| crystal | space group | method | static permittivity |
|---|---|---|---|
| C26H34O8 | P1, #1 | ML-r²SCAN | 3.70 |
| Rb(N3)F | P-6m2, #187 | ML-PBE0 | 4.97 |
| Ba2ScO3F | Immm, #71 | ML-r²SCAN | 20.3 |
| NiFe2O4 | Imma | ML-r2SCAN+U and HSE06 | 13.0 |
| NaLiGe4O9 | Pca2_1, #29 | ML-r²SCAN | 8.6 |
| RbAg2FeV2O8 | P-1 | ML-r2SCAN+U and HSE06 | 12.0 |
| titanium nitride bromide (TiNBr) | Pmmn, #59 | ML-r2SCAN and r2SCAN+rVV10 | 42.4 |
| Ba9Sc6H12C8O21 | Pmn2_1, #31 | ML-r2SCAN+U and HSE06 | 14.1 |